Surrogate-model predictions

| Formula | Space group | System | Functional | Remark | Result |
|---|---|---|---|---|---|
| anatase TiO2 | I41/amd | N on O's site next to W on Ti's site | ML-estimated hybrid DFT (HSE06) | - | complex binding energy for neutral pair from neutral constituents (positive if bound) 2.25 eV |
| zinc-blende SiGe | No. 216 | interstitial Fe adjacent to interstitial O, ordered alloy structure | surrogate hybrid DFT (HSE06) | - | complex binding energy for Fe_{i}^{0} + O_{i}^{0} -> (Fe_{i}-O_{i})^{0} (positive if bound) 0.39 eV |
| monoclinic HfO2 | No. 14 | substitutional K on the Hf site adjacent to substitutional S on the O site | ML-hybrid DFT (HSE06) | shallow levels aren't counted | charge-state transition level (-3/-1) referenced to the VBM 3.02 eV |
| Al2O3 | No. 167 | Cu–vacancy pair moving on the Al sublattice, corundum, -5 charge state | ML-DFT (r2SCAN) | - | migration barrier 2.23 eV |